Neural-network predictions for real and hypothetical materials (not calculations)

Q: What does ML-r2SCAN give for Zn2Ag3Rh3W4(01-15) surface (R-3m, No. 166)?
A: The work function is 4.56 eV.

Q: What does ML-r2SCAN give for CoGa64 (P-43m, No. 215)?
A: The estimated band gap is 0.00 eV.